All values below are estimates from a machine-learned model of what the named method would give, not calculations or measurements. Some random noise has been added.

The ML-HSE result for the binding energy E_b (positive means attraction) for neutral pair from neutral constituents of Al on Si's site next to Mg on Si's site in ZrSiO4 (I41/amd) is -0.11 eV.
Density functional theory with ML-r²SCAN puts the segregation energy for a single O interstitial at the boundary between germanium(100) and a film of YGa (relaxed from COD 2310244) (remark: an idealized interface) at -2.8 eV.
For the interfacial segregation energy (energy at the preferred interface site, taking the semiconductor interior as zero) for Pd at an interstitial site at the junction of titanium digermanide and silicon(111) (remark: an idealized interface), the ML-r²SCAN value is -2.2 eV.
For a system consisting of a F–Mo defect pair (F(i)–Mo(i)) in α-Ge, the ML-HSE binding energy (positive means attraction) for neutral defects is about 0.8 eV.
Within the ML-r²SCAN approximation, the relaxed separation energy per unit area for the interface between cobalt(0001) and Ta-terminated tantalum nitride (10-11) (tungsten carbide structure) containing S at a dose of 2.5e14 cm^-2 (remark: not checked against measurements) takes the value 3.2 J m-2.
ML-HSE predicts the total binding energy (neutral cluster relative to all its separate neutral parts, positive if bound) for a single GeNV defect in diamond cubic Si (Fd-3m) to be 2.75 eV.
With the ML-r²SCAN functional, the best-site segregation energy (interface minus semiconductor interior) for the dititanium nitride/silicon(100) interface with one Mg atom in place of a host Si atom (remark: an idealized interface) works out to -2.2 eV.
For the vacancy–C complex (V_Ti–C_Ti) in rutile titania (P42/mnm), the E_bind (neutral pair from neutral constituents, > 0 is attractive) expected from ML-HSE is about 0.30 eV.
With ML-HSE, the binding energy (positive if they attract) (between neutral defects) for Sr_Ga–Co_i in CuAu-I ordered In0.5Ga0.5As (P-4m2, ordered alloy phase) is about 0.9 eV.
Property: binding energy of the complex for neutral defects (positive if bound); system: Sb on Si's site next to interstitial C in diamond cubic Si (Fd-3m); ML-HSE value: 1.1 eV.
The short answer is that the ML-HSE pair binding energy (neutral defects, positive means attraction) for a boron–manganese defect pair (B_i–Mn_i) in wurtzite GaN is 1.8 eV.
Going by ML-HSE, the association energy (neutral pair from neutral constituents, isolated defects minus complex) for Co in an interstitial position next to Mo in an interstitial position in Ge (germanium) should be about 0.83 eV.
[ML-r²SCAN] The interfacial work of separation (both surfaces relaxed, impurity retained by the one that binds it more strongly) for the sodium(110)-on-B-terminated molybdenum diboride (0001) (rhombohedral molybdenum diboride structure) interface carrying 9.9 atoms of B per square nanometre (remark: not checked against measurements) is 1.4 J m-2.
